Predictions of a model fitted to DFT:

Q: What does ML-r2SCAN meta-GGA give for the neutral niobium vacancy in rhombohedral Li$_{8}$AsNb$_{7}$O$_{24}$ (space group R3, #146) (at the Nb-rich extreme)?
A: The defect formation energy is 14.0 eV.